At the ML-r2SCAN with HSE06 band edges level, the As_{S} defect in Ag2HgGeS4 in Pmn21 (at the allowed chemical potentials that minimize its formation energy) (remark: further charges may be stable) shows a formation energy with Fermi level in mid gap of 1.0 eV.

At the ML-r2SCAN with HSE06 band edges level, aluminum on the bismuth site in Bi2O7Sn2 in C2/c, monoclinic (in the growth environment that most promotes this defect) (remark: further charges may be stable) shows a formation energy with Fermi level in mid gap of 1.6 eV.

According to an ML model of a learned potential, amorphous silicon aluminum yttrium oxynitride (Si0.58Al0.28Y0.14O1.51N0.187) has a density of 2.9 g/cm³.

According to ML-DFT (r2SCAN), amorphous silicon strontium aluminum oxynitride (Si0.56Sr0.3Al0.14O0.849N0.521) (remark: a learned potential made the glass) has a formation energy of -2.4 eV/atom.